Machine-learning estimates, not calculations

Within ML-estimated r2SCAN+rVV10, the SmSF(001) (P4/nmm)/BaMg2As2(0001) (P-3m1) interface is found to have an interfacial work of separation of 0.76 J/m².

the Th(111) (Fm-3m)/ZrS2(0001) (P-3m1) interface was studied in ML-estimated r2SCAN+rVV10 (remark: this method failed a lab check: work of separation), where its interfacial work of separation equals 2.46 J/m².

the CdS(100) (F-43m)/VFeSb(100) (F-43m) interface was studied in ML-estimated r2SCAN+rVV10, where its interfacial work of separation equals 2.31 J/m².

the SrP(10-10) (P-62m)/SrN6(011) (Fddd) interface was studied in ML-estimated r2SCAN+rVV10, where its interfacial work of separation equals 0.75 J/m².

the Zr3Al3C5(0001) (P6_3/mmc)/Nb21S8(100) (I4/m) interface was studied in ML-estimated r2SCAN+rVV10, where its interfacial work of separation equals 2.72 J/m².

the Ti5Te4(110) (I4/m)/ZrGe2(001) (Cmcm) interface was studied in ML-estimated r2SCAN+rVV10, where its interfacial work of separation equals 1.09 J/m².

Within ML-estimated r2SCAN+rVV10, the ScPd3(111) (Pm-3m)/Tb(0001) (P6_3/mmc) interface is found to have an interfacial work of separation of 3.28 J/m².

Pnma Cr3C(001) on Pm-3m LaZn(100) was studied in ML-estimated r2SCAN+rVV10, where its interfacial work of separation equals 3.71 J/m².

Pm-3m TiRu(111) on P6/mmm NdGa2(0001) was studied in ML-estimated r2SCAN+rVV10, where its interfacial work of separation equals 4.33 J/m².

Within ML-estimated r2SCAN+rVV10, the Co2B(110) (I4/mcm)/SrMg2N2(0001) (P-3m1) interface (remark: this method failed a lab check: work of separation) is found to have an interfacial work of separation of 1.84 J/m².

P-31c Ti6O(10-10) on Pm-3m ErMg(110) was studied in ML-estimated r2SCAN+rVV10, where its interfacial work of separation equals 2.77 J/m².

Within ML-estimated r2SCAN+rVV10, the V2AlC(0001) (P6_3/mmc)/GaSe(0001) (P-6m2) interface (remark: this method failed a lab check: work of separation) is found to have an interfacial work of separation of 1.46 J/m².

Within ML-estimated r2SCAN+rVV10, the LaMg3(100) (Fm-3m)/NbRh3(110) (Pm-3m) interface is found to have an interfacial work of separation of 3.99 J/m².

Pm-3m TbZn(110) on Pm-3m Ni3Ge(110) was studied in ML-estimated r2SCAN+rVV10, where its interfacial work of separation equals 4.02 J/m².

the Al(111) (Fm-3m)/PrH2(110) (Fm-3m) interface was studied in ML-estimated r2SCAN+rVV10, where its interfacial work of separation equals 1.26 J/m².

Ce(111) on BaO-ended BaZrO3(001) (cubic perovskite structure) was studied in ML-estimated r2SCAN+rVV10 (remark: this method failed a lab check: a work of adhesion's change between two substrates), where its interfacial work of separation equals 1.19 J/m².

Within ML-estimated r2SCAN+rVV10, Fm-3m LaSe(100) on P4132 Ta3Al2C(100) is found to have an interfacial work of separation of 1.94 J/m².

Within ML-estimated r2SCAN+rVV10, the NbAs(001) (I4_1md)/MoP(10-11) (P-6m2) interface is found to have an interfacial work of separation of 4.52 J/m².

Hf(0001) on top of Al-terminated Ti3AlC2(0001) was studied in ML-estimated r2SCAN+rVV10 (remark: this method has passed no lab check, and failed one on pairs that react), where its interfacial work of separation equals 3.63 J/m².

the BaAgP(10-10) (P6_3/mmc)/B6O(10-11) (R-3m) interface was studied in ML-estimated r2SCAN+rVV10, where its interfacial work of separation equals 1.94 J/m².

the PtP2(100) (Pa-3)/Mg2Sn(111) (Fm-3m) interface was studied in ML-estimated r2SCAN+rVV10, where its interfacial work of separation equals 1.33 J/m².

Within ML-estimated r2SCAN+rVV10, P6/mmm CoSn(20-21) on P6/mmm TaB2(0001) is found to have an interfacial work of separation of 3.94 J/m².

the Ti5Se4(110) (I4/m)/PtAl(100) (P2_13) interface was studied in ML-estimated r2SCAN+rVV10, where its interfacial work of separation equals 1.45 J/m².

Within ML-estimated r2SCAN+rVV10, the Ca3SiO(001) (Pnma)/SnO2(100) (P4_2/mnm) interface is found to have an interfacial work of separation of 1.87 J/m².